Estimates from a network trained on simulations:

Ba8CrInFe5 (space group Cm) was studied in ML-DFT-r2SCAN, where its B0 equals 14.9 GPa.